These calculated values have been blurred a little, so none is exact

At the approximate HSE06 level, the V_O defect directly beside F substituting for O in α-quartz SiO2 (remark: the host may rearrange around F_O(0)) shows a binding energy for F_O(0) + v_O(0) → F_O–v_O(0) of 0.91 eV.
According to approximate HSE06, a single B atom replacing Si with a single Sc atom replacing Si as its nearest neighbour in 4H-SiC has a binding energy of the neutral pair of 1.23 eV.
According to approximate HSE06, an extra H atom between lattice sites in the first coordination shell of S substituting for O in monoclinic HfO2 (remark: a level of S_O–H_i may be missing) has a binding energy when E_F lies at mid-gap of 0.21 eV.